Machine-learning estimates (not calculations).

Within ML-DFT-HSE06, Sr₄Cu₂Tl₂O₉ in Fmmm is found to have a birefringence of 0.166. Within ML-DFT-r2SCAN, ordered CdSn₀.₅Ge₀.₅N₂ in I4̄ is found to have a birefringence of 0.026. BaCdGaF₇ in P3̄ was studied in ML-DFT-HSE06, where its birefringence equals 0.015. Within ML-r2SCAN, of the electrons alone, at long wavelengths, GaZr₂TaO₈ in P2/m is found to have a birefringence of 0.150.